Machine-learning estimates for known or invented materials (not calculations):

A single Nb ↔ Ho site swap in NbHo₆O₁₂ (No. 148) (charge: 0) was studied in ML-r2SCAN, where its defect formation energy E_form of a closely spaced antisite pair equals 0.99 eV.
Within ML-r2SCAN, Se-As-Te glass (19 at.% As and 17 at.% Te, balance Se) (remark: a learned potential made the glass) is found to have an εs of 14.2.
amorphous Ni86Al14 oxide was studied in ML-r2SCAN+rVV10 (remark: a learned potential made the glass), where its density equals 5.27 g cm⁻³.
Within ML-r2SCAN+rVV10, Mg(0001) on YF3(010) (β-YF3 structure) (remark: this method failed a lab check) is found to have a W_sep of 0.29 J/m^2.